Surrogate-model predictions

Task: estimate the ML-HSE06 result for substitutional Be on the Al sublattice paired with a Zr atom occupying an Al site in zinc-blende AlAs.
Answer: binding energy (Fermi level at the valence band's top) 0.43 eV

Task: estimate the ML-estimated HSE06 result for Se on N's site next to interstitial F in wurtzite GaN (space group P63mc).
Answer: equilibrium binding energy at the conduction band's bottom 0.66 eV

Q: What does estimated HSE06 give for the B_In-B_In pair in ZB InP?
A: The binding energy (positive if they attract) (between neutral defects) is -0.24 eV.

Q: What does estimated HSE06 give for sodium substituting for gallium beside a magnesium atom occupying a zinc site in InGaZnO4 (space group P2/m) (an ordered alloy) (remark: shallow levels aren't counted)?
A: The location of ε(0/-1) above the valence band edge is 0.77 eV.

Q: What does ML-estimated HSE06 give for the Mn_Zn-Zn_i pair in wurtzite ZnO?
A: The binding energy, neutral complex from neutral partners is 1.11 eV.

Q: What does ML-HSE06 give for substitutional S on the O sublattice paired with the Ge vacancy in argutite (GeO2) (remark: shallow levels aren't counted)?
A: The +3/+2 thermodynamic level below the CBM is 2.75 eV.

Q: What does ML-predicted HSE06 give for zirconium in place of one silicon atom beside hafnium on the silicon site in β-Si3N4 (space group P63/m) (remark: shallow levels aren't counted)?
A: The +1/0 transition level relative to the CBM (downward) is 5.74 eV.

Q: What does ML-HSE06 give for a complex of sodium replacing a germanium atom and a copper interstitial in germanium?
A: The pair binding energy (Na_Ge(-3) + Cu_i(+1) → Na_Ge–Cu_i(-2)) is 1.11 eV.